These calculated values have been blurred a little, so none is exact

approximate HSE06 gives C on N's site next to Mg on Si's site in β-Si3N4 (remark: C_N–Mg_Si can rearrange into a lower defect) a binding energy (positive if they attract) (C_N(0) + Mg_Si(-2) → C_N–Mg_Si(-2)) of -0.52 eV.

approximate HSE06 gives a nearest-neighbor pair of B on the Si site and As at a Si site in 4H-SiC a binding energy (positive if they attract) (between neutral defects) of 3.5 eV.

approximate HSE06 gives O at an interstitial site paired with an extra O atom between lattice sites at nearest-neighbour distance in polar orthorhombic HfO2 a binding energy (positive if they attract) (O_i(0) + O_i(0) → O_i–O_i(0)) of 0.33 eV.

approximate HSE06 gives a complex of a single F atom replacing O and F occupying one O site at nearest-neighbour separation in θ-Al2O3 a binding energy (attraction positive) for F_O(-1) + F_O(+1) → F_O–F_O(0) of 1.06 eV.

approximate HSE06 predicts that a complex of the Sc_Ga substitutional defect and the Sc-on-Ga substitution at nearest-neighbour separation in wurtzite GaN in P63mc has a pair binding energy (Sc_Ga(0) + Sc_Ga(0) → Sc_Ga–Sc_Ga(0)) of 0.29 eV.

approximate HSE06 gives a nearest-neighbor pair of the O vacancy and Ti at a Zr site in baddeleyite (ZrO2) a binding energy with the Fermi level at the conduction band's bottom of 0.05 eV.

approximate HSE06 gives the Al_Si-S_Si complex in diamond cubic Si a pair binding energy for a Fermi level at mid-gap of 1.79 eV.